Surrogate-model predictions

Cmcm Pd3Te2(110) on Cmc21 Cs2S3(110); ML-r²SCAN+rVV10 (remark: this method failed a lab check: work of separation); separation work 0.59 J/m2
MgB2(10-10)/Sc2C(01-11) stack; ML-r²SCAN+rVV10; separation work 6.1 J/m2
YB6(110)/tetragonal BaTiO3(100) stack; ML-r²SCAN+rVV10 (remark: this method failed a lab check: work of separation); separation work 2.18 J/m2
SrSn2As2(0001)/SrGa4O7(110) stack; ML-r²SCAN+rVV10 (remark: this method failed a lab check: work of separation); separation work 0.63 J/m2
PrMg(100)/Cu2ZnSiTe4(001) stack; ML-r²SCAN+rVV10 (remark: this method failed a lab check: work of separation); separation work 2.22 J/m2
Cu(111)/LuIr2(111) stack; ML-r²SCAN+rVV10; separation work 3.51 J/m2
B13C2(01-12)/CuGaS2(110) stack; ML-r²SCAN+rVV10 (remark: this method failed a lab check: work of separation); separation work 2.22 J/m2
F-43m BN(110) on F-43m AlSb(110); ML-r²SCAN+rVV10; separation work 0.51 J/m2
Li(110)/N-terminated ε-Fe2N-structured Ta2N(11−21) interface; ML-r²SCAN+rVV10 (remark: this method has passed no lab check, and failed one on pairs that react); ideal work of separation (W_sep) 2.07 J/m2
R-3m Bi2Te3(0001) on R-3 MgTiO3(0001); ML-r²SCAN+rVV10; separation work 0.35 J/m2
Nb(110) on Bi2O3(−101) (bismite structure); ML-r²SCAN+rVV10 (remark: this method failed a lab check: a work of adhesion's change between two substrates); ideal work of separation (W_sep) 2.63 J/m2
Cu3TaSe4(110)/Si3Ge(112) [diamond structure (110)] stack; ML-r²SCAN+rVV10; separation work 1.03 J/m2
P-3m1 Ti2O(01-11) on I41/amd CaCrO4(110); ML-r²SCAN+rVV10 (remark: this method failed a lab check: work of separation); separation work 2.43 J/m2
Ga(010)/HfO2(101) (tetragonal zirconia type) interface; ML-r²SCAN+rVV10 (remark: this method failed a lab check: a work of adhesion's change between two substrates); ideal work of separation (W_sep) 0.75 J/m2
Mo2C(101)/RbErO2(0001) stack; ML-r²SCAN+rVV10 (remark: this method failed a lab check: work of separation); separation work 0.53 J/m2
NaYS2(0001)/Bi2O2S(021) stack; ML-r²SCAN+rVV10; separation work 0.82 J/m2